Surrogate-model predictions

| Compound | Functional | Remark | Result |
|---|---|---|---|
| Imma BaPbO3(121) on F-43m AlSb(110) | ML-estimated r²SCAN+rVV10 | - | work of interfacial separation 2.74 J/m² |
| film of cubic TbZn(110) on cubic ZnS(110) | ML-estimated r²SCAN+rVV10 | this method failed a lab check: work of separation | work of interfacial separation 1.65 J/m² |
| film of hexagonal Zr(0001) on cubic PtP2(110) | ML-estimated r²SCAN+rVV10 | this method failed a lab check: work of separation | work of interfacial separation 4.14 J/m² |
| P6/mmm LaGa2(0001) on P-6m2 MoC(11-20) | ML-estimated r²SCAN+rVV10 | - | work of interfacial separation 2.77 J/m² |
| film of monoclinic Nb6C5(110) on cubic InSb(110) | ML-estimated r²SCAN+rVV10 | this method failed a lab check: work of separation | work of interfacial separation 1.78 J/m² |
| Ca(001) on ZrN(110) (rock salt structure) | ML-estimated r²SCAN+rVV10 | this method has passed no lab check, and failed one on pairs that react | work of separation (WoS) 2.36 J/m² |
| film of cubic ThGe(100) on hexagonal AuSn(10-10) | ML-estimated r²SCAN+rVV10 | - | work of interfacial separation 1.57 J/m² |
| film of hexagonal AlN(11-20) on rhombohedral MgPdF6(01-12) | ML-estimated r²SCAN+rVV10 | - | work of interfacial separation 2.26 J/m² |
| film of monoclinic NbTe2(20-1) on cubic V(110) | ML-estimated r²SCAN+rVV10 | - | work of interfacial separation 2.08 J/m² |
| film of cubic Cu(100) on monoclinic HfS3(001) | ML-estimated r²SCAN+rVV10 | this method failed a lab check: work of separation | work of interfacial separation 1.2 J/m² |
| Pm-3m HfRu(110) on Fm-3m Fe3Al(100) | ML-estimated r²SCAN+rVV10 | - | work of interfacial separation 3.68 J/m² |
| film of rhombohedral ZnPtF6(01-12) on tetragonal Sr4P2O(101) | ML-estimated r²SCAN+rVV10 | - | work of interfacial separation 1.52 J/m² |
| film of cubic LuNiSb(110) on orthorhombic GdScO3(100) | ML-estimated r²SCAN+rVV10 | - | work of interfacial separation 1.37 J/m² |
| film of cubic Cu(110) on hexagonal AlB2(10-12) | ML-estimated r²SCAN+rVV10 | - | work of interfacial separation 3.09 J/m² |
| film of rhombohedral Bi3Se4(0001) on rhombohedral Al2O3(0001) | ML-estimated r²SCAN+rVV10 | this method failed a lab check: work of separation | work of interfacial separation 0.39 J/m² |
| Pm-3m TmIn3(100) on P63/mmc NbSe2(0001) | ML-estimated r²SCAN+rVV10 | - | work of interfacial separation 1.46 J/m² |
| Im-3m Fe(110) on Fm-3m Cu(100) | ML-estimated r²SCAN+rVV10 | - | work of interfacial separation 3.62 J/m² |
| Pna21 CdP2(010) on Fm-3m RbI(100) | ML-estimated r²SCAN+rVV10 | - | work of interfacial separation 0.44 J/m² |
| film of cubic NdS(100) on cubic CuAu3(111) | ML-estimated r²SCAN+rVV10 | - | work of interfacial separation 1.69 J/m² |
| film of orthorhombic PtGe(001) on orthorhombic ZrSi2(001) | ML-estimated r²SCAN+rVV10 | - | work of interfacial separation 2.11 J/m² |
| film of orthorhombic ZrSi2(001) on cubic FeRh(110) | ML-estimated r²SCAN+rVV10 | - | work of interfacial separation 3.33 J/m² |
| R-3m RbHoSe2(10-14) on R-3m RbDyO2(10-14) | ML-estimated r²SCAN+rVV10 | - | work of interfacial separation 0.66 J/m² |
| film of cubic ZnAl2S4(100) on trigonal CdAs2O6(10-12) | ML-estimated r²SCAN+rVV10 | - | work of interfacial separation 0.74 J/m² |
| film of tetragonal BaHCl(101) on tetragonal OsAl2(110) | ML-estimated r²SCAN+rVV10 | - | work of interfacial separation 1.35 J/m² |